README: all listed values are machine-learned estimates of what the stated method would give and should not be cited as calculations or measurements. Some random noise has been added.

ML-DFT-r2SCAN puts the best-site segregation energy for Te at a site normally held by Si at the interface of Sc on Si(001) (remark: an idealized interface) at -2.7 eV.
The ML-DFT-r2SCAN prediction for the dopant segregation energy (best interface site relative to the semiconductor interior, negative if the interface is preferred) of a single Te atom replacing Si at the buried interface of Rh2Sb (relaxed from COD 7222905)-covered Si(110) (remark: an idealized interface) is about -1.70 eV.
[ML-DFT-r2SCAN] The minimum segregation energy (interface minus semiconductor interior, at the most favourable site) for substitutional S on the Si site at the buried interface of Er5Si3-covered Si(111) (remark: an idealized interface) is about -4.36 eV.
For Sn on the Si sublattice at the interface of SiGe(001) with an overlayer of a-Hf0.9Si0.1O1.45N0.36 (remark: an idealized interface; a learned potential made the glass), the ML-DFT-r2SCAN segregation energy (negative when the best interface site is more stable than a site inside the semiconductor) is 0.0 eV.
ML-DFT-r2SCAN | an interstitial Na atom at the buried interface of Cu-covered Si(111) (remark: an idealized interface) | interface segregation energy (referenced to the dopant inside the semiconductor, negative if the best interface site attracts it) | -0.5 eV
As for interstitial Ag at the junction of Pt and Si(111) (remark: an idealized interface), the interfacial dopant segregation energy with ML-DFT-r2SCAN comes out at -3.7 eV.
What does ML-DFT-r2SCAN give for the energy of segregation (dopant at the optimal interface site minus dopant in the semiconductor) of Mg at a site normally held by Si at an interface site in the a-Mg0.8Al0.2O1.1/Si(001) stack (remark: an idealized interface; a learned potential made the glass)? about -0.9 eV.
